Output of a DFT surrogate for known or invented materials (not calculations).

crystal & space group & theory & result \\
\hline
SrGaAs & Fd-3m & ML-r2SCAN+rVV10 & intraband plasma frequency 1.18 eV \\
Ga4Ge2Au3 & R-3m & ML-r2SCAN, from the Fermi surface & directionally averaged Drude plasma energy 6.28 eV \\
Co7Pd16Rh & Imm2 & ML-r²SCAN & intraband plasma frequency 4.72 eV \\
Ru4Al3Tm & Pmmm & ML-r²SCAN & intraband plasma frequency 5.64 eV \\